Within ML-r²SCAN, CsKPt₃O₈(10-1) surface [C2/m, #12] is found to have a work function Φ of 5.10 eV.
The (130) surface of MgPdTi [Cmcm] was studied in ML-r²SCAN, where its work function Φ equals 3.89 eV.
Within ML-r²SCAN, Y₂RhGa₆(0001) surface [P-3m1, #164] is found to have a work function Φ of 4.02 eV.
ReCu₈(110) surface [I4/mmm, #139] was studied in ML-r²SCAN, where its work function Φ equals 4.65 eV.
Within ML-GGA-PBEsol, Pd₃Pb₂Sb(100) surface [Cmc2₁, #36] is found to have a work function Φ of 4.18 eV.
Within ML-r²SCAN, YZnAl(10-10) surface [P6₃/mmc, #194] is found to have a work function Φ of 4.19 eV.
Within ML-r²SCAN, Hg₂₇S₂₆Br(110) surface [F-43m, #216] is found to have a work function Φ of 5.61 eV.
S₃Mg₄Sb₂(102) surface [P-1, #2] was studied in ML-r²SCAN+rVV10, where its work function Φ equals 4.03 eV.